Formula & Symmetry & Functional & Result \\
\hline
AsHfRbSe & P3 & ML-r²SCAN & hole mass 0.52 m_e \\
F₅KTc & C2/c & ML-r²SCAN & hole mass 13.5 m_e \\
Bi₆PbS₁₀ & R-3m & ML-r2SCAN+rVV10 & hole mass 0.78 m_e \\
C12H23NSe & P-1 & ML-r2SCAN+rVV10 & hole mass 10.4 m_e \\
Cl₈KRbTl₂ & I-4 & ML-r2SCAN+rVV10 & hole mass 7.6 m_e \\
BiClO₅Te₂ & P-1 & ML-r2SCAN+rVV10 & hole mass 2.16 m_e \\
Bi₂Na₃ScSe₆ & C2/m & ML-r2SCAN+rVV10, without spin-orbit coupling, averaged at 300 K, over all directions & ⟨mh*⟩ 0.60 m_e \\
AlBFH₃SiSr & P-1 & ML-r²SCAN & hole mass 0.94 m_e \\
F₂₃Ir₂K₃Re₆S₁₄ & P-1 & ML-r2SCAN+rVV10 & hole mass 13.7 m_e \\
Br₂ClNa₇O₂ & I4/mmm & ML-r²SCAN & hole mass 6.1 m_e \\
RbBiCuCl6 & C2 & ML-r2SCAN+rVV10 & hole mass 12.9 m_e \\
AgCl₄Cs₂Na & Imma & ML-r2SCAN+rVV10 & hole mass 3.3 m_e \\